Approximate values: calculated results with some random noise added.

For a native O interstitial adjacent to a Si-on-Al substitution (Oᵢ–Si_Al) in alpha-Al₂O₃, the pairing energy for Si_Al[1+] + Oᵢ[2-] ⇌ (Si_Al-Oᵢ)[1-] (energy cost of separating the pair) expected from approximate PBE0 is about 1.1 eV.
[approximate HSE06 hybrid DFT] The pairing energy for Y_Hf[0] + Hᵢ[1+] ⇌ (Y_Hf-Hᵢ)[1+] (energy cost of separating the pair) for the H interstitial adjacent to an Y-on-Hf substitution (Hᵢ–Y_Hf) in ZrHfO₄ (No. 7, chemically ordered alloy) is about 0.12 eV.
Approximate HSE06 hybrid DFT predicts the pairing energy for C_N[1-] + S_N[1+] ⇌ (C_N-S_N)[0] (energy cost of separating the pair) for a S-on-N substitution adjacent to a C-on-N substitution (S_N–C_N) in α-GaN to be 0.80 eV.
The short answer is that the approximate r2SCAN meta-GGA pairing energy for B_Si[0] + N_O[1+] ⇌ (B_Si-N_O)[1+] (energy cost of separating the pair) for a N-on-O substitution adjacent to a B-on-Si substitution (N_O–B_Si) in low quartz (SiO₂) is 2.30 eV.
Entry for a P-on-N substitution adjacent to a Cd-on-Ga substitution (P_N–Cd_Ga) in α-GaN (remark: Cd_Ga–P_N can rearrange into a lower defect): approximate r2SCAN meta-GGA pairing energy for Cd_Ga[1-] + P_N[0] ⇌ (Cd_Ga-P_N)[1-] (energy cost of separating the pair) = -0.45 eV.
The pairing energy for C_Si[0] + Mg_Si[0] ⇌ (C_Si-Mg_Si)[0] (energy cost of separating the pair) that approximate r2SCAN meta-GGA assigns to a Mg-on-Si substitution adjacent to antisite C on the Si sublattice (Mg_Si–C_Si) in 4H-SiC is about 0.6 eV.
With the approximate HSE06 hybrid DFT functional, the pairing energy for EF at the CBM (energy cost of separating the pair) for the N interstitial adjacent to As on a lattice site (Nᵢ–As_Si) in Si-I works out to 0.5 eV.
Q: What is the approximate r2SCAN meta-GGA pairing energy for V_Ge[1-] + Hᵢ[1+] ⇌ (V_Ge-Hᵢ)[0] (energy cost of separating the pair) for the H interstitial adjacent to a Ge vacancy (Hᵢ–V_Ge) in rutile GeO₂ (remark: the host may rearrange around v_Ge–H_i(0); v_Ge–H_i can rearrange into a lower defect; the host may rearrange around v_Ge(-1); v_Ge can rearrange into a lower defect)? A: 2.40 eV.
Approximate HSE06 hybrid DFT | the H interstitial adjacent to a Na-on-Zn substitution (Hᵢ–Na_Zn) in zinc-blende ZnS | pairing energy for EF at midgap (energy cost of separating the pair) | 0.93 eV
Turning to interstitial C next to interstitial F in 4H-SiC (P63mc), the approximate r2SCAN meta-GGA pairing energy for Cᵢ[2-] + Fᵢ[1-] ⇌ (Cᵢ-Fᵢ)[3-] (energy cost of separating the pair) amounts to about -0.01 eV.
Our approximate r2SCAN meta-GGA estimate of the pairing energy for B_Mg[1+] + N_O[3+] ⇌ (B_Mg-N_O)[4+] (energy cost of separating the pair) for a N-on-O substitution adjacent to a B-on-Mg substitution (N_O–B_Mg) in MgO (No. 225) (remark: B_Mg–N_O(+4) has rearranged away from the named sites; B_Mg–N_O(+4) may not be converged) is about 3.49 eV.
Approximate HSE06 hybrid DFT pairing energy for EF at midgap (energy cost of separating the pair) for S on a lattice site adjacent to As on a lattice site (S_Si–As_Si) in c-Si: 0.89 eV.
Q: What is the approximate PBE0 pairing energy for C_Al[0] + C_Al[0] ⇌ (C_Al-C_Al)[0] (energy cost of separating the pair) for a C-on-Al substitution adjacent to a C-on-Al substitution (C_Al–C_Al) in alpha-Al₂O₃ (remark: the host may rearrange around C_Al–C_Al(0); C_Al–C_Al(0) may not be converged)? A: about 4.96 eV.
